Estimates for ideal, clean interfaces

{"formula": "Pn-3m Ag2O(100) on P4/nmm BaZrN2(001)", "xc": "ML-r2SCAN+rVV10", "work of separation [J m⁻²]": 1.81}
{"formula": "F-43m InP(111)A on R-3m RbSmSe2(0001)", "xc": "ML-r2SCAN+rVV10", "work of separation [J m⁻²]": 0.32}
{"formula": "ZnF₂ (100)/KO (110) interface", "xc": "ML-r2SCAN+rVV10", "work of separation [J m⁻²]": 1.22}
{"formula": "Zr (0001)/ZrTe (101̄0) interface", "xc": "ML-r2SCAN+rVV10", "work of separation [J m⁻²]": 2.31}
{"formula": "P213 PdGa(110) on Pnma SrSnO3(001)", "xc": "ML-r2SCAN+rVV10", "remark": "this method failed a lab check: work of separation", "work of separation [J m⁻²]": 1.68}
{"formula": "AlSb (110)/BaGeF₆ (011̄2) interface", "xc": "ML-r2SCAN+rVV10", "work of separation [J m⁻²]": 0.45}
{"formula": "VN (100)/KBr (100) interface", "xc": "ML-r2SCAN+rVV10", "remark": "this method failed a lab check: work of separation", "work of separation [J m⁻²]": 0.35}
{"formula": "Ta₂C (0001)/Na (111) interface", "xc": "ML-r2SCAN+rVV10", "work of separation [J m⁻²]": 1.6}
{"formula": "A15 W (100)/ZrSiSe (001) interface", "xc": "ML-r2SCAN+rVV10", "work of separation [J m⁻²]": 2.17}
{"formula": "P63/mmc Re(10-11) on Pmc21 AlGaN2(100) [wurtzite (11-20)]", "xc": "ML-r2SCAN+rVV10", "remark": "this method failed a lab check: work of separation", "work of separation [J m⁻²]": 3.08}
{"formula": "MgSb₂O₆ (001)/AlTaO₄ (010) interface", "xc": "ML-r2SCAN+rVV10", "work of separation [J m⁻²]": 3.27}
{"formula": "LuIr₂ (110)/Sr₃GeO (100) interface", "xc": "ML-r2SCAN+rVV10", "remark": "this method failed a lab check: work of separation", "work of separation [J m⁻²]": 2.42}
{"formula": "P-3m1 Ta2C(01-11) on I-42d ZnGeAs2(101)", "xc": "ML-r2SCAN+rVV10", "remark": "this method failed a lab check: work of separation", "work of separation [J m⁻²]": 1.94}
{"formula": "Cu (110)/SrWO₄ (112) interface", "xc": "ML-r2SCAN+rVV10", "remark": "this method failed a lab check: work of separation", "work of separation [J m⁻²]": 0.83}
{"formula": "I-42d CuAlSe2(110) on Pm-3m TlCl(110)", "xc": "ML-r2SCAN+rVV10", "work of separation [J m⁻²]": 0.55}
{"formula": "YB₆ (111)/MgRh₂O₄ (111) interface", "xc": "ML-r2SCAN+rVV10", "remark": "this method failed a lab check: work of separation", "work of separation [J m⁻²]": 2.58}